Machine-learning estimates, not calculations

Q: What does estimated HSE06 give for substitutional Mg on the Hf site and an interstitial Ni atom side by side in monoclinic HfO2 (remark: shallow levels aren't counted)?
A: The -1/-2 level relative to the VBM is 3.9 eV.